{"compound": "Ca-Pd-Pt compound Ca5PdPt4", "space_group": "P4/mmm", "method": "ML-r²SCAN", "resistivity × MFP along the best axis [×10⁻¹⁶ Ω m²]": 27}
{"compound": "Ti-Cu-Co compound Ti2CuCo", "space_group": "Fm-3m", "method": "ML-r²SCAN", "imaginary part of the dielectric constant due to interband transitions at 1.25 eV": 22}
{"compound": "Ca-Ni compound Ca2Ni", "space_group": "Cmcm", "method": "ML-r²SCAN", "resistivity × MFP along the best axis [×10⁻¹⁶ Ω m²]": 21}
{"compound": "SeY2", "space_group": "P4/nmm", "method": "ML-r²SCAN", "spectral reflectance R(λ) at 450 nm [%]": 34}
{"compound": "junction between GaAsSb (Sb content 50%) and In0.3125Al0.375Ga0.3125As (substrate: InAs(001))", "method": "ML-HSE06+SOC", "predicted energy gap of GaAs0.5Sb0.5 [eV]": 0.35}
{"compound": "Co2GeTe5", "space_group": "Pnma", "method": "ML-r2SCAN+rVV10", "stiffness matrix element C13 [GPa]": 24}
{"compound": "Ti-Co-Al compound TiCoAl", "space_group": "P-62m", "method": "ML-r²SCAN", "magnon band width [meV]": 238}
{"compound": "YNa2Cl2F2", "space_group": "I4/mmm", "method": "ML-r²SCAN", "Fermi-level density of states [per eV per atom]": 0.17}